Crystal & Symmetry & Case & Functional & Remark & Result \\
\hline
Ag1 Au1 Cu1 Ir1 & C2 & - & ML-r²SCAN & - & shear modulus 52 GPa \\
Co10 Cu3 Mo4 Nb5 & Cm & neutral Co vacancy, Co-rich & ML-r²SCAN & - & defect formation energy 1.60 eV \\
C5H6AgN3O3 & P1 & - & ML-r2SCAN+rVV10 and HSE06 & - & low-frequency dielectric constant 4.75 \\
amorphous Hf78B13Y9 oxynitride with 23% N & - & - & ML-r2SCAN+rVV10 & a learned potential made the glass & material density 8.66 g/cm3 \\
junction between BaTiO3 and PbTiO3 (substrate: NdInO3(001)) & - & - & an ML model of a dielectric-dependent hybrid with spin–orbit coupling & this method failed a lab check & valence band offset (BaTiO3 relative to PbTiO3) -0.77 eV \\
B2 Co1 O4 & Cc & - & ML-r2SCAN+U & - & effective mass of electrons 32 m0 \\
Mg2 Se3 & C2/m & - & ML-r2SCAN+rVV10 & - & hole mass 0.84 m0 \\
HgMg3S4 & Pmn21 & (110) surface & ML-r2SCAN+rVV10 & - & surface energy per unit area 0.61 J/m² \\